ML-r²SCAN+rVV10 gives Nb2CrGa9Te12 (space group P-1) a modulus of rigidity of 19.9 GPa.
ML-HSE06+SOC predicts that the junction between In0.8125Ga0.1875As and In0.75Al0.25As (substrate: InP(001)) (remark: this method failed a lab check) has a CBM of In0.75Al0.25As relative to In0.8125Ga0.1875As of 0.32 eV.
ML-r²SCAN predicts that V3Rh on top of gallium arsenide (001) has an areal energy density of the interface of 0.96 J m⁻².
ML-HSE06 predicts that a lithium-on-calcium substitution (Li_Ca) in Ca2CuZn2P3 (space group #194) (remark: further charges may be stable) has a (0/-) thermodynamic transition level above the valence band edge of 0.03 eV.
ML-r²SCAN predicts that Fe3Ga on top of 6H-SiC(0001) has an areal energy density of the interface of 2.98 J m⁻².
ML-r²SCAN gives a neutral vacancy on the oxygen sublattice (V_O) in Ba3SrRhO6 (space group #167) (at the O-rich extreme) a formation energy of 3.53 eV.
ML-r²SCAN+rVV10 gives BaCd3Zn (space group I4mm) a modulus of rigidity of 12.7 GPa.
ML-r²SCANh gives RbNa2PO4 (space group #121) an ε(0) of 5.96.